crystal & symmetry & method & predicted band gap [eV] \\
\hline
monoclinic Te₆CdSe₅ & C2/m, no. 12 & ML-HSE & 0.04 \\
NaAgZrSe3 & P21/m & ML-HSE & 1.17 \\
orthorhombic PbN₂Se₂ & P2₁2₁2₁, no. 19 & ML-HSE & 1.88 \\
Ba8Hf3Ti3O21 & C2 & ML-DD-RSH-CAM & 5.01 \\
monoclinic FrBaAs₃ & C2/m, no. 12 & ML-HSE & 1.03 \\
GaAsO3 & P-1 & ML-HSE & 4.89 \\
monoclinic CdP₂·2H₂O & C2/m, no. 12 & ML-HSE & 3.83 \\
orthorhombic Ag₃SbSe₄ & Pmn2₁, no. 31 & ML-G0W0 with spin-orbit coupling & 0.57 \\
hexagonal BaRa₂ZnBi₂N & P6₃/m, no. 176 & ML-HSE & 0.00 \\
trigonal Pb₁₈O₁₇(O₂) & P-3m1, no. 164 & ML-HSE & 2.16 \\
monoclinic ScCdPSe₃S₂ & P2₁/m, no. 11 & ML-GW (G0W0@r2SCAN) & 2.82 \\
trigonal WMo₃Te₄Se₄ & P3m1, no. 156 & ML-G0W0 with spin-orbit coupling & 0.66 \\